Approximate values from a learned model for possibly hypothetical materials (not simulated directly):

According to ML-r2SCAN, Ca7V4HN11 [No. 36] has a mean electron mass of 2.22 m_e. According to ML-HSE06 with spin–orbit coupling, Si0.90625Sn0.09375/Si0.75Ge0.25 on Si(110) (remark: this method failed a lab check) has an electron barrier from the first layer into the second of 0.22 eV. At the ML-r2SCAN level, a dilute Ag solute in Al [I4/mmm] shows a heat of solution from its element of 0.29 eV. According to ML-r2SCAN, CuPdTe3 [No. 164] has a plasma frequency of 5.04 eV. According to ML-r2SCAN+rVV10, the Ag (100)/1L-GeS contact has a unrelaxed work of separation of 0.82 J/m². According to ML-HSE06, a lithium atom occupying a zinc lattice site in Zn2OS [No. 122] (remark: further charges may be stable) has a transition level above valence band (0/-1) of 0.43 eV. According to ML-r2SCANh, Ag2Ga2Te3Se [C2] has an energy of formation of -0.42 eV/atom. According to ML-r2SCAN+rVV10, the Tl (0001)/1L-MoS2 contact has a unrelaxed work of separation of 0.50 J/m². At the ML-r2SCAN level, a Ni3Y electrode on a-Al2O3, with 2 O/nm² at the interface (remark: a learned potential made the glass; this method failed a lab check) shows an effective work function of 3.81 eV. According to an ML model of the study of a defect (r2SCAN, against HSE06's band edges, with one trapped carrier's self-interaction removed), interstitial F in AgZn2AlSe4 [Pmmm] (remark: further charges may be stable) has a defect's formation energy in mid-gap, under the growth that favours it of 1.12 eV. According to ML-r2SCAN+rVV10, the RhTe2/1L-MoSSe (Se side down) contact has a unrelaxed work of separation of 0.32 J/m². At the ML-r2SCAN level, the (100) facet of NbB4 [No. 12] shows a work function of 5.13 eV.